Estimates, from a fitted model

For each compound: ML-estimated electronic permittivity; ML-estimated highest optical mode frequency [cm-1]; ML-estimated enthalpy of formation ΔH_f [eV atom⁻¹]
BaP2S6 (#146) = 4.49 593 -0.90
Si0.4Sn0.6 = 17.4 370 0.04
BaSiP2 = 8.2 514 -0.88
barium beryllium telluride (Ba3BeTe4) = 6.0 352 -1.61
lithium cadmium bromide (Li2CdBr4) (#62) = 3.26 275 -1.51
magnesium cadmium telluride (Mg2Cd7Te9) = 6.6 253 -0.62
barium cerium arsenide (BaCeAs2) = 11.0 199 -1.42
Sn3(BiO3)4 = 5.01 733 -1.62